Machine-learning estimates for real and hypothetical materials

When Zn₅Sr [Cmcm] is calculated with ML-r2SCAN meta-GGA, the resistivity at 300 K is 22 μΩ cm. We ran ML-r2SCAN meta-GGA on ScCu₂Ga on top of ZnS (001) and found that its interface energy is -0.6 J/m². We ran ML-r2SCAN meta-GGA on the (10-11) face of CdPdCe [P-62m] and found that its surface energy is 1.1 J/m². When Li on Ca's site in Ca2V2O7 [C2/m] (in the growth that favours it most) is calculated with ML-r2SCAN with HSE06 band edges (remark: further charges may be stable), the formation energy with Fermi level in mid gap is 1.1 eV. When La₇₉Ga₁₁Se₁₀ glass (at.%) is calculated with ML-r2SCAN+rVV10 (remark: a learned potential made the glass), the density is 6.1 g/cm³. We ran ML-r2SCAN+rVV10 on a stack of two VFeS₄ monolayers (remark: this method failed a lab check) and found that its work of separation is 0.37 J/m². When Zn₃AuCa₂ [Cm] is calculated with ML-r2SCAN meta-GGA, the formation energy is -0.5 eV per atom. We ran ML-r2SCAN+U and HSE06 on C₁₁H₁₄O₂S [P2₁] and found that its electronic permittivity is 2.7.